1. Al2GaCu3Ni6 (P-3m1, no. 164): ML-DFT-r2SCAN lowest plasma frequency 4.53 eV
2. Cr19H30I2N5Pt (P1, no. 1): ML-r2SCAN+rVV10 cohesive energy 3.36 eV/atom
3. Ag6AuF12 (R-3, no. 148): ML-DFT-r2SCAN Debye temperature of the mean phonon frequency 351 K
4. Ge19S22 (Amm2, no. 38): ML-r2SCAN and r2SCAN+rVV10 highest polar longitudinal frequency 388 cm-1
5. BaLaMg4Pt2 (Amm2): ML-DFT-r2SCAN volume 25.1 Å³/atom
6. YTe2 (P4/nmm, no. 129), (111)-oriented surface: ML-r2SCAN+rVV10 tensile surface stress averaged over directions 1.68 N/m
7. Ba12ZnCuAu2 (P3m1, no. 156): ML-DFT-r2SCAN states at Fermi level 0.81 per eV per atom
8. Na3Sn3Mo2O12 (Ia-3d, no. 230): ML-DFT-r2SCAN density 5.29 g/cm³
9. In3NbN4 (Cmmm, no. 65): ML-DFT-r2SCAN Debye temperature 500 K
10. orthorhombic Zr2WO4(PO4)2: ML-DFT-HSE06 estimated least direct gap with spin-orbit coupling 5.39 eV
11. Y4AsO4 (I4/m): ML-DFT-r2SCAN colour CIELAB (L*) 46.5
12. AlV8Ag3Ge2C4 (P3m1, no. 156): ML-DFT-r2SCAN Poisson ratio 0.290
13. C12H12Fe4O4Zn (P-1, no. 2): ML-r2SCAN + spin-orbit coupling valence spin splitting 0.00 meV
14. CsDyS2 (R-3m, no. 166), at 300 kelvin: ML-r2SCAN+rVV10 lattice thermal conductivity 4.1 W/(m K)
15. TlAgH2WSe2S2 (R-3, no. 148): ML-r2SCAN+rVV10 shifted to the HSE06 gap refractive index at 589 nm (across c) 3.54
16. Rb3CaAl2F9 (P-3m1): ML-r2SCAN+U shifted to the HSE06 gap efficiency of an ideal solar cell 0.5 μm thick by direct absorption 1.4 %
17. La5Ga4Si6Pd6Rh2 (P4/nmm, no. 129): ML-DFT-r2SCAN permittivity at 633 nm (ε1) -0.9
18. Yb5Sc5In8CuIr (Cmce, no. 64): ML-DFT-r2SCAN elastic constant (C11) 104 GPa
19. Ba20BeBiSb9As4 (Cmc2_1, no. 36): ML-r2SCAN+rVV10 and r2SCAN largest harvesting figure 0.29 GPa
20. BaSi2S5 (Fd-3m): ML-r2SCAN + spin-orbit coupling valence spin splitting 0.00 meV
21. Ba2SrAl6Te12 (P-42m, no. 111): ML-r2SCAN+rVV10 electron mass (in the ab plane) 0.41 m_e
22. FeTaO4 (Pbcn, no. 60), (110)-oriented surface, from the bulk band edges: ML-DFT-r2SCAN electron affinity 5.13 eV
23. HfSe6(P2Se6) (P1, no. 1): ML-r2SCAN+rVV10 and r2SCAN strongest infrared line's intensity 379 km/mol
24. Sr7CaNb4Bi4O24 (I-4m2, no. 119): ML-DFT-r2SCAN elastic constant (C44) 49.3 GPa
25. CoAl2O4 (P-4m2, no. 115): ML-r2SCAN+U shifted to the HSE06 gap refractive index at 589 nm (along c) 1.81
26. Cu9AgBi3O14 (I4_132, no. 214): ML-DFT-HSE06 magnetisation 0.000 T
27. HgW(PO4)2 (P-1, no. 2): ML-r2SCAN+U estimated least direct gap slope with log volume 0.37 eV
28. Nb2AsS2 (I4/m, no. 87): ML-rev-vdW-DF2 states at Fermi level 0.437 per eV per atom
29. SrN2F8 (C2/m, no. 12): ML-r2SCAN + spin-orbit coupling valence spin splitting coefficient α 0.0000 eV Å
30. Ni7Co3 (C2/m, no. 12): ML-DFT-r2SCAN log moment slope with log volume 0.57
31. Ru2P2S (Pnma, no. 62): ML-r2SCAN+rVV10 daylight through a 10 nm film 25.3 %
32. Fe2GeBr6I2 (P-3, no. 147): ML-r2SCAN+U+rVV10 shifted to the HSE06 gap refractive index at 589 nm (along c) 2.52